Properties predicted by machine learning for known or invented materials (not simulated directly):

According to ML-DFT-r2SCAN, the neutral iron vacancy (V(Fe)) in tetragonal IrCo3Fe4 (space group P4/mmm) (in the iron-rich limit) has a formation enthalpy of 1.8 eV.
At the ML-DFT-r2SCAN level, ZrHgTe (space group P4/nmm) shows a K0 of 63 GPa.
According to ML-r²SCAN+rVV10, Pt3Sn(111)/1L InSe has an unrelaxed interfacial cleavage energy of 0.6 J/m².
At the ML-DFT-r2SCAN level, monoclinic GaSi3N5 (space group Pm) shows a low-frequency dielectric constant of 8.
At the ML-DFT-r2SCAN level, the a-SiO2/a-HfO2 heterostructure with a ternary oxide interlayer of 75 cation% B and 25 cation% Sc (remark: a learned potential made the glass; this method failed a lab check; the HfO2 is largely crystalline) shows a shift in threshold voltage of -0.19 V.
At the ML-DFT-r2SCAN level, K3Ba8P4Pd4 (space group P4mm) shows a K0 of 21 GPa.
According to an ML model of the study of a defect (r²SCAN, against HSE06's band edges), interstitial H in ZrTiO4 (space group P-1) (remark: further charges may be stable) has a defect formation energy E_f (EF at midgap, most favorable chemical potentials) of 0.1 eV.
At the ML-DFT-r2SCAN level, orthorhombic PdBeFr2S3 (space group Cmc21) shows a clamped-ion permittivity ε∞ computed with the r2SCAN functional of 4.6.
According to ML-DFT-r2SCAN, LiCa2PuO6 (space group P21/c) has a conduction-band effective mass of 18 mₑ.
According to ML-r²SCAN with HSE06 band edges, H on O's site in BaSi(PO4)2 (space group C2/m) (in the growth that favours it most) (remark: further charges may be stable) has an energy of defect formation with the Fermi level at the gap centre of 2.0 eV.
At the ML-DFT-r2SCAN level, an YIn/AlGaN2(10-10) stack shows an interfacial energy of -0.1 J/m².
At the ML-r²SCAN+U level, orthorhombic Cu2Co4CsFr9O15 (space group Cmm2) shows a K0 of 30 GPa.
At the ML-DFT-r2SCAN level, a PtSi/diamond(001) stack shows an interfacial energy of 3.9 J/m².
At the ML-r²SCAN+rVV10 level, a (010)-oriented surface of orthorhombic NO2F (space group Fmm2) shows an E_vac − E_VBM of 8.9 eV.
According to ML-r²SCAN+rVV10, a bilayer of ZrVS4 (remark: this method failed a lab check) has a work of separation of 0.32 J/m².
According to ML-DFT-r2SCAN, rhombohedral RhNiMgSc (space group R-3m) has an estimated band gap of 0.0 eV.
At the ML-DFT-r2SCAN level, La12Co6Au (space group Im-3) shows a ħω_p of 2.0 eV.
At the ML-DFT-r2SCAN level, orthorhombic InCuBa2S4 (space group Pna21) shows a low-frequency dielectric constant of 13.
At the ML-DFT-r2SCAN level, monoclinic Ga2Cr2Ni5 (space group C2/m) shows an estimated band gap of 0.0 eV.
According to ML-DFT-r2SCAN, trigonal Co5Ge (space group P-3m1) has an estimated band gap of 0.0 eV.
At the ML-DFT-r2SCAN level, orthorhombic Ta2Sr4O9 (space group Pbcm) (temp. 300 K) shows a monoisotopic lattice thermal conductivity of 1.8 W/m-K.
According to an ML model of the study of adsorption in HSE06 (starting from r²SCAN's structures), a (10-10)-oriented surface of trigonal Mn9S2O4 (space group P-3c1) has an E_ads(H) from HSE06 of -0.3 eV.
At the ML-r²SCAN+U level, rhombohedral Sc4NiCaO8 (space group R3m) shows a shear modulus of 51 GPa.
According to ML-DFT-r2SCAN, cubic CaPtSiMg (space group F-43m) has a heat of formation of -0.6 eV/atom.